Estimated by a model fitted to DFT

| Formula | Method | Remark | W_sep [J/m2] |
|---|---|---|---|
| monoclinic NbSe3(001) on cubic SrCl2(110) | surrogate r2SCAN+rVV10 | this method failed a lab check: work of separation | 0.35 |
| Pna21 ZnGeN2(010) on I4/mmm BaO2(001) | surrogate r2SCAN+rVV10 | - | 1.34 |
| rutile IrO2(100) on A15 Cr3Si(100) | surrogate r2SCAN+rVV10 | - | 4.69 |
| cubic Laves phase PrPt2(110) on orthorhombic LaGaO3(001) | surrogate r2SCAN+rVV10 | this method failed a lab check: work of separation | 2.15 |
| I4/mmm Hf3Te2(001) on P-43m Cu3TaSe4(100) | surrogate r2SCAN+rVV10 | this method failed a lab check: work of separation | 0.51 |
| cubic BeSe(100) on cubic LiCl(100) | surrogate r2SCAN+rVV10 | - | 0.6 |
| Pnma SrHfO3(010) on I4/mmm Bi2O2Se(103) | surrogate r2SCAN+rVV10 | - | 1.19 |
| monoclinic SrAl4O7(100) on cubic CrN(100) | surrogate r2SCAN+rVV10 | - | 1.5 |
| rhombohedral InSe(0001) on rhombohedral NaHoS2(10-11) | surrogate r2SCAN+rVV10 | - | 0.24 |
| fcc Cu(100) on β-MoTe2(001) | surrogate r2SCAN+rVV10 | - | 1.25 |
| rhombohedral Ti5Al2C3(0001) on orthorhombic KCuO2(010) | surrogate r2SCAN+rVV10 | this method failed a lab check: work of separation | 0.45 |
| P63/mmc V2AlC(0001) on P63/mcm Zr5Si3(0001) | surrogate r2SCAN+rVV10 | - | 4.3 |
| β-Mo2N(101) on NaCl-type ThGe(100) | surrogate r2SCAN+rVV10 | - | 3.7 |
| B2 TiRe(111) on fcc Pd(110) | surrogate r2SCAN+rVV10 | - | 5.5 |
| Pm-3m Ca3PN(100) on P4/nmm BaHCl(001) | surrogate r2SCAN+rVV10 | - | 0.48 |
| trigonal Ge2Sb2Te5(0001) on hexagonal Na3As(0001) | surrogate r2SCAN+rVV10 | - | 0.48 |
| hexagonal Ta2GaC(0001) on α-Al(110) | surrogate r2SCAN+rVV10 | - | 3.81 |
| Tl(0001) on TiO2(110) (brookite structure) | surrogate r2SCAN+rVV10 | this method failed a lab check: a work of adhesion's change between two substrates | 0.64 |
| bcc K(110) on γ′-Cu3Al(021) | surrogate r2SCAN+rVV10 | - | 1.22 |
| perovskite GdGaO3(100) on monoclinic As2Se3(010) | surrogate r2SCAN+rVV10 | - | 0.36 |
| tetragonal Zr5Te4(110) on orthorhombic Bi2TeO6(010) | surrogate r2SCAN+rVV10 | this method failed a lab check: work of separation | 2.3 |
| fcc Pd(100) on cubic MgAu(100) | surrogate r2SCAN+rVV10 | - | 3.61 |
| cubic ScNiSb(110) on chalcopyrite CuInTe2(110) | surrogate r2SCAN+rVV10 | - | 1.76 |
| R-3m Sb(0001) on R-3 ZnGeO3(0001) | surrogate r2SCAN+rVV10 | this method failed a lab check: work of separation | 0.45 |
| monoclinic Hf2Te(100) on SiO2(110) (I-42d) | surrogate r2SCAN+rVV10 | this method failed a lab check: work of separation | 1.84 |
| hexagonal NiAs(10-11) on orthorhombic CaH2(001) | surrogate r2SCAN+rVV10 | this method failed a lab check: work of separation | 1.72 |
| cubic NiAl(110) on hexagonal Pt2B(0001) | surrogate r2SCAN+rVV10 | - | 3.99 |
| I41md TaP(001) on P21/c HfO2(11-1) | surrogate r2SCAN+rVV10 | this method failed a lab check: work of separation | 2.56 |
| face-centered cubic Ag(111) on tetragonal Ti5Te4(110) | surrogate r2SCAN+rVV10 | - | 1.02 |
| Fm-3m HfB12(111) on F-43m InSb(111)A | surrogate r2SCAN+rVV10 | this method failed a lab check: work of separation | 1.46 |
| cubic ScAl3(110) on tetragonal Sn(101) | surrogate r2SCAN+rVV10 | - | 1.89 |
| α-Pt2Si(101) on cubic ScAl3(110) | surrogate r2SCAN+rVV10 | - | 3.37 |